Surrogate-model predictions

{"formula": "wurtzite gallium nitride", "case": "Se–Cr defect pair (Se_N–Cr_i)", "xc": "estimated HSE06", "pair binding energy for Fermi level at the valence band maximum (isolated defects minus complex) [eV]": -1.52}
{"formula": "monoclinic HfO2", "sg": "P21/c", "case": "Ag on Hf's site next to Lu on Hf's site", "xc": "surrogate HSE06", "pair binding energy for Ag_Hf[1-] + Lu_Hf[1-] ⇌ (Ag_Hf–Lu_Hf)[2-] (isolated defects minus complex) [eV]": 0.14}
{"formula": "BN", "sg": "F-43m", "case": "Li on B's site next to interstitial Li", "xc": "ML-predicted HSE06", "pair binding energy for Fermi level at the valence band maximum (isolated defects minus complex) [eV]": 1.05}